formula  functional  remark  hole barrier from the first layer into the second [eV]
junction between La0.5Bi0.5AlO3 and LaScO3 on a (001) NdGaO3 substrate  an ML model of a dielectric-dependent hybrid + spin-orbit coupling  this method failed a lab check  0.10
junction between β-Al1.25Ga0.75O3 and β-Al0.25In0.25Ga1.5O3 on a (010) β-AlGaO3 substrate  an ML model of a dielectric-dependent hybrid + spin-orbit coupling  this method failed a lab check  -0.13
junction between NaTa0.5Nb0.5O3 and SrSnO3 on a (001) LaGa0.5Y0.5O3 substrate  an ML model of a dielectric-dependent hybrid + spin-orbit coupling  this method failed a lab check  0.64
junction between LaGa0.75Sc0.25O3 and YSc0.5In0.5O3 on a (001) Ba0.5Pb0.5SnO3 substrate  an ML model of a dielectric-dependent hybrid + spin-orbit coupling  this method failed a lab check  0.06
junction between BiScO3 and Sr0.5Pb0.5ZrO3 on a (001) SrTiO3 substrate  an ML model of a dielectric-dependent hybrid + spin-orbit coupling  this method failed a lab check  -0.05
junction between β-Al1.5Ga0.5O3 and β-Al0.5In0.25Ga1.25O3 on a (010) β-Al0.75Ga1.25O3 substrate  an ML model of a dielectric-dependent hybrid + spin-orbit coupling  this method failed a lab check  -0.27
SrHf0.5Zr0.5O3/PbSnO3 on LaAl0.75Sc0.25O3(001)  an ML model of a dielectric-dependent hybrid + spin-orbit coupling  this method failed a lab check  -0.95
junction between NaTaO3 and PbTi0.5Ge0.5O3 on a (001) KNb0.5Sb0.5O3 substrate  an ML model of a dielectric-dependent hybrid + spin-orbit coupling  this method failed a lab check  -1.08
junction between CaHfO3 and BiAlO3 on a (001) LaAl0.75Y0.25O3 substrate  an ML model of a dielectric-dependent hybrid + spin-orbit coupling  this method failed a lab check  -1.00
junction between K0.5Na0.5TaO3 and Sr0.5Ca0.5TiO3 on a (001) SrTiO3 substrate  an ML model of a dielectric-dependent hybrid + spin-orbit coupling  this method failed a lab check  -0.42
BaSnO3/Ba0.5Sr0.5ZrO3 on KTaO3(001)  an ML model of a dielectric-dependent hybrid + spin-orbit coupling  this method failed a lab check  -0.21
BaSnO3/KTa0.5Nb0.5O3 on Ba0.5Pb0.5HfO3(001)  an ML model of a dielectric-dependent hybrid + spin-orbit coupling  this method failed a lab check  -0.54
junction between β-Al1.5Ga0.5O3 and β-AlIn0.5Ga0.5O3 on a (001) β-Al0.25Ga1.75O3 substrate  an ML model of a dielectric-dependent hybrid + spin-orbit coupling  this method failed a lab check  -0.39
K0.5Ag0.5NbO3/SrSn0.75Ti0.25O3 on SrTiO3(001)  an ML model of a dielectric-dependent hybrid + spin-orbit coupling  this method failed a lab check  0.96
Ba0.5Pb0.5Hf0.5Ti0.5O3/PbHfO3 on Ba0.5Pb0.5Hf0.5Ti0.5O3(001)  an ML model of a dielectric-dependent hybrid + spin-orbit coupling  this method failed a lab check  -0.29
junction between PbTiO3 and LaIn0.5Lu0.5O3 on a (001) LaInO3 substrate  an ML model of a dielectric-dependent hybrid + spin-orbit coupling  this method failed a lab check  0.79
junction between SrZrO3 and Sr0.5Pb0.5HfO3 on a (001) Y0.5Bi0.5ScO3 substrate  an ML model of a dielectric-dependent hybrid + spin-orbit coupling  this method failed a lab check  -1.29
junction between BaTiO3 and YAlO3 on a (001) LaAlO3 substrate  an ML model of a dielectric-dependent hybrid + spin-orbit coupling  this method failed a lab check  0.66
junction between BiAlO3 and KTaO3 on a (001) NdGaO3 substrate  an ML model of a dielectric-dependent hybrid + spin-orbit coupling  this method failed a lab check  0.81
junction between PbSn0.5Ti0.5O3 and LaAl0.5Y0.5O3 on a (001) YAl0.5Lu0.5O3 substrate  an ML model of a dielectric-dependent hybrid + spin-orbit coupling  this method failed a lab check  0.92
junction between K0.5Ag0.5NbO3 and BaZr0.5Sn0.5O3 on a (001) AgNbO3 substrate  an ML model of a dielectric-dependent hybrid + spin-orbit coupling  this method failed a lab check  0.81
junction between Ba0.5Sr0.5Hf0.25Sn0.75O3 and KNbO3 on a (001) KTaO3 substrate  an ML model of a dielectric-dependent hybrid + spin-orbit coupling  this method failed a lab check  -0.52
NaSbO3/SrGeO3 on Ba0.5Ca0.5TiO3(001)  an ML model of a dielectric-dependent hybrid + spin-orbit coupling  this method failed a lab check  -0.93
junction between β-Al1.5Ga0.5O3 and β-AlIn0.25Ga0.75O3 on a (010) β-Al0.5Ga1.5O3 substrate  an ML model of a dielectric-dependent hybrid + spin-orbit coupling  this method failed a lab check  -0.06